Estimates, from a fitted model

ML-estimated forbidden gap [eV]
YbPr<sub>0.75</sub>Sm<sub>0.25</sub>O<sub>3</sub>: 3.9
EuIn<sub>2</sub>Ge<sub>4</sub>Rh<sub>4</sub>: 0.42
In4SiSb2Te: 0.52
Be1.9Zn0.1SiO4: 8.1
Sr<sub>3</sub>Sc<sub>2</sub>Fe<sub>2</sub>P<sub>2</sub>O<sub>5</sub>: 0.67
NaLu(ClO3)4: 7.2
Se<sub>0.96</sub>S<sub>0.04</sub>O<sub>2</sub>: 4.3
Zn<sub>2</sub>PO<sub>3</sub>: 4.2